formula & space group & system & method & remark & result \\
\hline
tetragonal Zr4MoGe3 & I4_1md & - & ML-r2SCAN & - & plasma frequency ωp 2.41 eV \\
C15H14N2O4 & C2/c & - & ML-r2SCAN+rVV10 & - & estimated VBM–CBM gap 2.66 eV \\
Al2P2O7F2 & C2 & - & ML-HSE06 & - & estimated VBM–CBM gap 7.83 eV \\
InAs1−xPx (x = 0.5625)/GaAs1−xSbx (x = 0.75) heterostructure on GaAs0.25Sb0.75(001) & - & - & ML-HSE06+SOC & this method failed a lab check & valence band offset ΔEv (positive if lower in the second layer) -0.70 eV \\
MnO(100) deposited on Li3TaO4(010), lattice match 4 & - & - & ML-r2SCAN+rVV10 & this method failed a lab check & W_sep 1.60 J/m2 \\
orthorhombic W3B & C222_1 & - & ML-r2SCAN & - & shear modulus 145 GPa \\
orthorhombic Bi2O2Se & Pnnm & - & ML-r2SCAN & - & electronic contribution to the dielectric constant 10.1 \\
columbite MgNb2O6 & - & O vacancy, in the growth limit that most favours this defect & ML-r2SCAN with HSE06 band edges & further charges may be stable & formation energy ΔEf with the Fermi level at the center of the bandgap -0.07 eV \\
monoclinic Fr3LaPu2Te6 & C2/m & - & ML-r2SCAN+rVV10 & - & estimated VBM–CBM gap 0.73 eV \\
Ba3Zr2S7 & Cmcm & neutral Ba vacancy, Ba-rich & ML-r2SCAN+rVV10 & - & formation enthalpy 6.67 eV \\
glassy GaSbSe (atomic ratio Ga:Sb:Se = 12:55:33) & - & - & ML-r2SCAN+D3 & a learned potential made the glass & formation energy per atom -0.17 eV atom⁻¹ \\
monoclinic WNb2VC4 & P2/m & - & ML-r2SCAN & - & formation energy per atom -0.43 eV atom⁻¹ \\
Co2SnO4 & Imma & - & ML-r2SCAN+rVV10 & - & electron band mass 0.35 m0 \\
orthorhombic PuOsB4 & Pbam & (111) surface & an ML model of the study of adsorption in HSE06 (starting from r2SCAN's structures) & - & HSE06 adsorption energy of H2O -0.96 eV \\
orthorhombic Hf2SiO6 & Amm2 & - & ML-r2SCANh & - & static dielectric constant 12.8 \\
rhombohedral Mg4ZnTe5 & R3m & Sm atom occupying a Mg lattice site & ML-HSE06 & further charges may be stable; 4f levels left out & charge-state transition level (+1/0) referenced to the VBM 2.36 eV \\